ML-HSE06+SOC predicts that In0.3125Ga0.6875As0.375Sb0.625/GaAs0.5Sb0.5 on GaSb(001) (remark: this method failed a lab check) has a CBM of GaAs<sub>0.5</sub>Sb<sub>0.5</sub> relative to In<sub>0.3125</sub>Ga<sub>0.6875</sub>As<sub>0.375</sub>Sb<sub>0.625</sub> of 0.0 eV. ML-DFT (r2SCAN) predicts that the MnZn<sub>2</sub>AgSe<sub>4</sub> (102) surface (space group I-42m) has a γ<sub>surf</sub> of 0.4 J m-2. an ML model of a learned potential predicts that non-crystalline Sb<sub>23</sub>Ga<sub>14</sub>Se<sub>53</sub>Te<sub>10</sub> has a density ρ of 5.1 g/cm^3. ML-DFT (r2SCAN) gives Rb<sub>2</sub>BO<sub>3</sub>At (space group Pnma) a hole effective mass of 3.1 m_0. ML-HSE06+SOC gives the Al<sub>0.0625</sub>Ga<sub>0.9375</sub>As<sub>0.625</sub>P<sub>0.375</sub>–GeSn (Sn fraction 0.125) heterointerface on a (110) AlAs<sub>0.9375</sub>P<sub>0.0625</sub> substrate (remark: this method failed a lab check) a CBM of Ge<sub>0.875</sub>Sn<sub>0.125</sub> relative to Al<sub>0.0625</sub>Ga<sub>0.9375</sub>As<sub>0.625</sub>P<sub>0.375</sub> of -0.4 eV. ML-r²SCAN+rVV10 predicts that the trigonal Ta<sub>2</sub>C (0001)/hexagonal WC (10-11) interface, fit 3 (remark: this method failed a lab check) has a W<sub>sep</sub> of 5.7 J m-2. ML-DFT (r2SCAN) gives Cs6Ge5Te12Au4Se8 (space group Cm) a hole effective mass of 1.8 m_0. ML-DFT (r2SCAN) gives Na5CoO2Te (space group P4/mmm) a hole effective mass of 28 m_0. ML-r²SCAN+rVV10 predicts that C<sub>10</sub>H<sub>9</sub>CuN<sub>2</sub>O<sub>8</sub> (space group P-1) has an effective mass of electrons of 12 m_0. ML-DFT (PBEsol) gives the Nb<sub>4</sub>N<sub>5</sub> (11-22) surface (space group P-6m2) a work function of 4.0 eV. ML-DFT (r2SCAN) gives InY<sub>3</sub>O (space group I4/mmm) a bulk elastic modulus of 78 GPa. ML-r²SCAN with HSE06 band edges predicts that v<sub>Ag</sub> in Ag<sub>7</sub>In<sub>7</sub>Be<sub>3</sub>Rb<sub>2</sub>Se<sub>18</sub> (space group I4) (remark: further charges may be stable) has a charge-state transition level (0/−) referenced to the VBM of 0.1 eV.